Every entry in this file is a machine-learned estimate of what the listed functional would return, not a calculated or measured result. Some random noise has been added.

For interstitial Ag next to interstitial O in zinc-blende AlAs (F-43m), the binding energy (neutral pair from neutral constituents, energy released on pairing) at the estimated HSE06 level of theory is about 1.1 eV.
For a pair made of chromium on a lattice site and a hafnium interstitial (Cr$_{\mathrm{C}}$–Hf$_{\mathrm{i}}$) in diamond (C), estimated HSE06 gives the complex binding energy for neutral pair from neutral constituents (positive if bound) as 7.4 eV.
System: an oxygen–scandium defect pair (Oᵢ–Scᵢ) in InGaZnO₄ (P2/m, modeled as an ordered alloy); functional: estimated HSE06; binding energy E_b for neutral pair from neutral constituents (positive means attraction): 2.92 eV.
The estimated HSE06 binding energy E$_{b}$ (positive = bound) for neutral defects for a complex of the gold interstitial and hydrogen incorporated on the carbon sublattice in 4H-SiC is 4.52 eV.
Q: What is the estimated HSE06 E_bind (neutral defects, > 0 is attractive) for vanadium on La's site next to interstitial F in hexagonal La2O3 (P-3m1)? A: about 4.40 eV.
For a system consisting of the Pd-vacancy pair (Pd_In–V_As) in CuAu-type InGaAs2 (ordered alloy structure), the estimated HSE06 binding energy (positive if they attract) (between neutral defects) is 0.4 eV.
With estimated HSE06, the binding energy Eb for neutral defects (positive means attraction) for a complex of a Sr-site vacancy and the Zn interstitial in tetragonal SrTiO3 (I4/mcm) is 5.6 eV.
Note that the estimated HSE06 pair binding energy (positive = bound) for neutral pair from neutral constituents for the Re_Al–Sb_O complex in alpha-alumina is 1.8 eV.
For La on Ga's site next to interstitial B in wurtzite GaN (P63mc), we find the estimated HSE06 E$_{bind}$ (energy released on pairing) for neutral defects to be 0.6 eV.
For a system consisting of the Na–Sb complex (Na_i–Sb_O) in rock-salt MgO, the estimated HSE06 association energy (positive if bound) for neutral defects is about 5.41 eV.
System: the Au$_{Zr}$–Sb$_{Si}$ complex in zircon (ZrSiO$_4$); functional: estimated HSE06; E$_b$ (neutral pair from neutral constituents, energy released on pairing): 4.5 eV.
Estimated HSE06 predicts the pairwise binding energy for one silicon atom in place of a host Se atom next to a vacant W site in 1L-WSe₂ (remark: all defects neutral) to be 1.3 eV.
The short answer is that the estimated HSE06 binding energy for neutral defects (energy cost of separating the pair) for Au on Mg's site next to Ge on Mg's site in MgO (Fm-3m) is 4.7 eV.
Property: binding energy Eb (energy cost of separating the pair) for neutral defects; system: the B-Li pair (Bᵢ–Liᵢ) in anatase (titanium(IV) oxide); estimated HSE06 value: 0.30 eV.
The estimated HSE06 binding energy (positive if they attract) (between neutral defects) for the complex formed by a Ge-for-Ga substitution and a Zr-for-Ga substitution (GeGa–ZrGa) in GaAs is 0.4 eV.
